Calculated results with some random noise added

approximate HSE06 run on HfZrO4 (space group Pc), Ga on Hf's site next to Y on Zr's site, an ordered alloy (remark: Ga_Hf–Y_Zr(-4) can rearrange into a lower defect; some electrons of Ga_Hf–Y_Zr(-4) may be the host's own; the host may rearrange around Ga_Hf–Y_Zr(-4)) finished: -2/-4 thermodynamic level (from VBM) = 6.16 eV
approximate HSE06 run on monoclinic HfO2, interstitial O adjacent to a single O interstitial (remark: O_i–O_i(0) is lower with its parts further apart) finished: location of ε(+1/0) above the valence band edge = 1.35 eV
approximate HSE06 run on h-BN (space group P63/mmc), N_B-N_B pair finished: neutral-state association energy = 0.2 eV
approximate r2SCAN run on Al (space group Fm-3m), Si migration by the vacancy mechanism, fcc, on Al's site, paired with a vacancy of Al finished: migration enthalpy (in all three dimensions) = 0.74 eV
approximate HSE06 run on diamond cubic Si (space group Fd-3m), complex of a carbon atom occupying a silicon site and a chlorine atom at an interstitial site finished: complex binding energy with E_F at mid-gap = 0.33 eV
approximate r2SCAN run on SiGe (space group F-43m), Mg migration by the interstitial mechanism, ordered zinc-blende, charge +2 finished: migration barrier (in all three dimensions) = 1.05 eV
approximate HSE06 run on crystalline InGaZnO4, with Ga and Zn ordered in rows, Hf_In substitutional defect next to a single Zn vacancy finished: binding energy (positive if they attract) (Hf_In(+1) + v_Zn(-2) → Hf_In–v_Zn(-1)) = 0.95 eV
approximate HSE06 run on bixbyite In2O3, Mo_In-Zn_In complex finished: complex binding energy with E_F at the conduction band's bottom = 0.69 eV
approximate HSE06 run on zircon, ZrSiO4, nearest-neighbor pair of Y on the Zr site and an Y atom occupying a Zr site finished: binding energy (positive if they attract) (Y_Zr(-1) + Y_Zr(0) → Y_Zr–Y_Zr(-1)) = 0.34 eV
approximate HSE06 run on 4H-SiC, complex of scandium at a silicon site and a vacancy on the carbon site finished: pair binding energy (Sc_Si(-1) + v_C(0) → Sc_Si–v_C(-1)) = 2.66 eV
approximate HSE06 run on wurtzite AlN, C_N-Y_Al pair finished: defect-pair binding energy for C_N(+3) + Y_Al(0) → C_N–Y_Al(+3) = 1.75 eV
approximate HSE06 run on theta-Al2O3 (space group C2/m), single O vacancy with one F atom in place of a host O atom as its nearest neighbour finished: binding energy with the Fermi level at the valence band's top = -1.02 eV
approximate HSE06 run on rhombohedral LaAlO3, complex of a F atom occupying an O site and Sr replacing a La atom finished: pair binding energy (F_O(+1) + Sr_La(-1) → F_O–Sr_La(0)) = 0.22 eV
approximate HSE06 run on wurtzite GaN (space group P63mc), substitutional In on the Ga site immediately neighbouring C on the N sublattice finished: neutral-state association energy = -0.38 eV
approximate r2SCAN run on Ir (space group Fm-3m), copper hopping via vacancies, fcc, on Ir's site, paired with a vacancy of Ir finished: migration barrier (in all three dimensions) = 3.06 eV
approximate r2SCAN run on BAs, 0 state of interstitial Sn, zinc-blende finished: long-range migration barrier (in all three dimensions) = 3.24 eV
approximate r2SCAN run on ZnO, +5 state of P in interstitial configuration, wurtzite (remark: r2SCAN's barrier changed by +0.45 eV from the smaller supercell to the larger, so it may not be converged in the cell's size; In r2SCAN another form that isn't compact lies up to 0.2 eV below the one that the barrier counts from) finished: energy barrier for diffusion (excluding formation) (in all three dimensions) = 2.79 eV
approximate HSE06 run on bulk 2H-MoS2, first-neighbour pair formed by a single Ta atom replacing Mo and the O-on-S substitution finished: fixed-charge binding energy (q = -1) = 0.59 eV
approximate HSE06 run on C (space group Fd-3m), complex of a B_C substitution and N in place of one C atom finished: binding energy (positive if they attract) (Fermi level at the valence band's top) = 2.38 eV
approximate HSE06 run on A-type La2O3, N_O-H_i pair (remark: N_O–H_i(+5) may not be converged; the host may rearrange around N_O–H_i(+2)) finished: +5/+2 ionization level above the VBM = 1.17 eV
approximate r2SCAN run on SnO, interstitial Si atom in charge state 0, tetragonal (remark: In r2SCAN a form with the displaced host atom further from the guest, or the host further rearranged, lies up to 0.2 eV below the lowest compact form; In r2SCAN, at the lowest form, the triplet lies only +0.07 eV from the closed shell before it relaxes, and no path was calculated in it) finished: migration barrier (within the (0 0 1) plane) = 2.14 eV
approximate HSE06 run on In0.5Ga0.5As, with In and Ga in alternate (001) planes (the real alloy is mostly random), In vacancy beside Te in place of one As atom finished: position of the 0/-1 level above the VBM = 0.17 eV
approximate HSE06 run on zinc-blende ZnSe (space group F-43m), Cl_Se-V_Se complex (remark: the host may rearrange around Cl_Se–v_Se(-1)) finished: energy gain upon Cl_Se(+1) + v_Se(0) + 2 e⁻ → Cl_Se–v_Se(-1) = 0.87 eV
approximate HSE06 run on alpha-quartz SiO2, C atom occupying an O site paired with N in place of one O atom finished: energy released by the reaction C_O(+1) + N_O(0) → C_O–N_O(+1) = 4.31 eV